These calculated values have been blurred a little, so none is exact

When the Ba–Zr complex (Ba_Hf–Zr_Hf) in monoclinic HfO2 [P2_1/c] is calculated with approximate hybrid DFT (HSE06) (remark: the host may rearrange around Ba_Hf–Zr_Hf(0)), the (0/-2) charge transition level above the VBM is 1.12 eV.
When the Be–Mn complex (Be_Ga–Mn_Ga) in GaN is calculated with approximate hybrid DFT (HSE06), the Eb (Be_Ga′ + Mn_Ga• -> (Be_Ga–Mn_Ga)×, > 0 is attractive) is 0.24 eV.
When the As–vacancy complex (As_Si–Va_Si) in 4H-SiC is calculated with approximate hybrid DFT (HSE06) (remark: As_Si–v_Si can rearrange into a lower defect; v_Si can rearrange into a lower defect), the Eb (As_Si• + Va_Si′′′ -> (As_Si–Va_Si)′′, > 0 is attractive) is 1.34 eV.
When the Sn–N complex (Sn_Si–N_i) in Si is calculated with approximate hybrid DFT (HSE06), the (0/-1) charge transition level above the VBM is 0.25 eV.